Machine-learning estimates for known or invented materials (not simulated directly)

CaMg₆Bi₄ (space group P-6m2) by ML-r2SCAN => shear modulus 14.0 GPa